Predictions of a model fitted to DFT for materials that may not exist:

ML-HSE06 run on Mg2TeS(102) surface (Pnma), from the bulk band edges finished: ionization potential = 6.04 eV
ML-r2SCAN run on Sr3Al3N5 (P-1), (10-1) surface, from the bulk band edges finished: ionization potential = 2.40 eV